Machine-learning estimates, not calculations

At the ML-estimated r2SCAN+rVV10 level, Mo2GaC(10-10) on an AlSb(110) substrate (remark: this method failed a lab check: work of separation) shows a work of separation per unit area of 1.07 J/m2. At the ML-estimated r2SCAN+rVV10 level, Nb3Au(111) on a PbF2(111) substrate (remark: this method failed a lab check: work of separation) shows a work of separation per unit area of 1.85 J/m2.